Surrogate-model predictions

Within estimated r2SCAN, vacancy-mediated Nb_Al (V_Al partner) with charge -1 in α-Al2O3 is found to have a long-range migration barrier of 2.76 eV.

Within ML-estimated r2SCAN, Cd on C moving with a neighbouring V_C in charge state 0 in 3C-SiC is found to have a long-range migration barrier of 5.1 eV.

Within ML-r2SCAN, Ba substituting Si and migrating via a Si vacancy with charge -4 in silicon is found to have a long-range migration barrier of 2.59 eV.